ML-DFT (r2SCAN) gives BaSeO4 (P21/c) (at 300 K) a κ_lat without phonon-isotope scattering of 1.22 W/mK. ML-DFT (r2SCAN) predicts that a dilute Sc solute in Nb (Im3̄m) has a ΔH_sol (elemental solute reference) of 0.56 eV. ML-DFT (r2SCAN) gives the (112) surface of TiNi12In3 (P4/mmm) an E_surf of 1.84 J m-2. ML-hybrid DFT (HSE06) gives Mo1 Na1 S1 Te1 (P1̄) an estimated VBM–CBM gap of 1.23 eV. ML-r2SCAN+rVV10 gives In(101) on TiSi(110) (FeB structure) (remark: this method failed a lab check) a separation work of 1.53 J m-2. ML-DD-RSH-CAM gives interstitial O in KNaSeO4 (I-4) (remark: further charges may be stable) a (+/0) thermodynamic transition level above the valence band edge of 3.96 eV. ML-DFT (r2SCAN) gives Cu1 In2 La6 Sn1 (I4/mmm) an estimated VBM–CBM gap of 0.00 eV. ML-hybrid DFT (HSE06) predicts that the Ca3 La1 Sb3(112̄3) surface (R3c) (from the bulk band edges) has a VBM depth below vacuum of 3.62 eV. ML-DFT (r2SCAN) predicts that amorphous Ge11B5S84 (remark: a learned potential made the glass) has a static dielectric constant of 5.06. ML-DFT (r2SCAN) gives Ga3 Ni5 O4 Zr5 (C2/m) an ω_p of 2.38 eV. ML-DFT (r2SCAN) gives crystalline Cr₃Al/Al₂O₃, interfacial oxygen 4.5 nm⁻² (remark: a learned potential made the glass) an unrelaxed W_ad of 1.83 J m-2. ML-r2SCAN+U predicts that Bi8 O29 Te2 W4 (P1) (T = 300 K) has a κ_lat without phonon-isotope scattering of 1.34 W/mK.